Rough figures, taken from calculations and perturbed at random

- C [Fd-3m], interstitial C next to interstitial C: approximate HSE06 hybrid DFT donor level (+1/0) above E_v 0.49 eV
- alpha-SnO, indium–fluorine complex (In_Sn–F_O): approximate HSE06 hybrid DFT pairing energy ((F_O–In_Sn)^{0} from F_O^{+1} + In_Sn^{-1}, positive if bound) 0.17 eV
- zinc-blende ZnTe, nitrogen–chlorine complex (N_Te–Cl_Te): approximate HSE06 hybrid DFT pairing energy ((Cl_Te–N_Te)^{0} from Cl_Te^{+1} + N_Te^{-1}, positive if bound) 0.78 eV
- diamond cubic Si [Fd-3m], Au on Si's site next to Ge on Si's site: approximate HSE06 hybrid DFT (remark: at or just beyond a band edge in HSE06) double donor level (+2/+1) below E_c 0.93 eV
- m-ZrO2, gallium–fluorine complex (Ga_Zr–F_O): approximate HSE06 hybrid DFT transition level (0/−2) above E_v 4.44 eV
- Ge [Fd-3m], W migration by the interstitial mechanism, diamond-cubic, charge 0: approximate r2SCAN meta-GGA (remark: At the highest saddle the closed shell isn't the lowest electronic state; If the spin changes on the way, to 2 unpaired electrons, the barrier in r2SCAN in the smaller cell could be as low as 0.76 eV; If the spin changes on the way, to 4 unpaired electrons, the barrier in r2SCAN in the smaller cell could be as low as 0.84 eV) migration barrier in all three dimensions 1.19 eV
- corundum (Al2O3), titanium–lanthanum complex (Ti_Al–La_Al): approximate HSE06 hybrid DFT pairing energy ((La_Al–Ti_Al)^{-1} from La_Al^{0} + Ti_Al^{-1}, positive if bound) 0.04 eV
- quartz (SiO2) [P3_221], copper–sulfur complex (Cu_i–S_O): approximate HSE06 hybrid DFT pairing energy ((S_O–Cu_i)^{+1} from S_O^{0} + Cu_i^{+1}, positive if bound) 0.86 eV